Estimates from a network trained on simulations for possibly hypothetical materials

compound	space group	theory	remark	result
W–Cu amorphous alloy (56 at.% W and 44 at.% Cu)	-	ML-DFT-r2SCAN	a learned potential made the glass; the modulus is about 15% above a fully relaxed glass's	elastic modulus (E) 163 GPa
In0.6875Al0.3125As0.6875Sb0.3125/CdS0.5Se0.5 on GaSb(001)	-	ML-HSE06 + SOC	this method failed a lab check	conduction-band edge of CdS0.5Se0.5 above that of In0.6875Al0.3125As0.6875Sb0.3125 -0.20 eV
Sc9Zn6Ga3Co4Sn	#107	ML-DFT-r2SCAN	-	modulus of elasticity in shear 51 GPa
a-Si-B-O-N (cation ratio Si:B = 68:32, N/(N+O) = 0.32)	-	ML-r²SCAN+rVV10	a learned potential made the glass	elastic modulus (E) 93 GPa